Estimates for ideal, clean interfaces

crystal	theory	remark	work of separation [J/m²]
silver(111)/Y-ended yttrium diboride (11−21) (aluminium diboride type)	ML-predicted r²SCAN+rVV10	this method has passed no lab check, and failed one on pairs that react	1.65
HfPdSn(100) [F-43m] covered by cobalt(0001) [P63/mmc]	ML-predicted r²SCAN+rVV10	this method failed a lab check: work of separation	3.41
copper(I) iodide (11-20) [P63mc] covered by hafnium oxide (001) [P42/nmc]	ML-predicted r²SCAN+rVV10	-	0.38
ruthenium diarsenide (010) [Pnnm] covered by cobalt aluminide (111) [Pm-3m]	ML-predicted r²SCAN+rVV10	this method failed a lab check: work of separation	2.92
vanadium nitride (100) [Fm-3m] covered by TmTl(111) [Pm-3m]	ML-predicted r²SCAN+rVV10	-	1.85
yttrium dihydride (110) [Fm-3m] covered by cobalt monosilicide (110) [P213]	ML-predicted r²SCAN+rVV10	-	1.93
P63/mmc VP(10-10) on I41/amd YSi2(001)	ML-predicted r²SCAN+rVV10	-	2.02
gallium arsenide (110) [F-43m] covered by PtSn2(110) [Fm-3m]	ML-predicted r²SCAN+rVV10	this method failed a lab check: work of separation	0.8